## RbScGeSe4 (space group P21)
ML-r2SCAN and r2SCAN+rVV10 results
electronic permittivity: 5.5

## RbH20C17N7O13 (space group Pc)
ML-r2SCAN results
electronic permittivity by r2SCAN: 2.8

## Al3MoW2N9 (space group Cm)
ML-r2SCAN results
electronic permittivity: 6.8

## K₂ZrSe₃ (space group No. 63)
ML-HSE06, on the structure from r2SCAN results
electronic permittivity in HSE06: 4.6

## BaNpTiF₉ (space group No. 11)
ML-PBE0 results
electronic permittivity: 2.5

## SmTlGe₈Sb₂Te₁₀ (space group No. 4)
ML-r2SCAN results
electronic permittivity by r2SCAN: 22

## GeSb₂Br₂ (space group No. 164)
ML-r2SCAN results
electronic permittivity by r2SCAN: 9

## Pb₆CaSn(BO₃)₆ (space group No. 148)
ML-HSE06, on the structure from r2SCANh results
electronic permittivity in HSE06: 3.8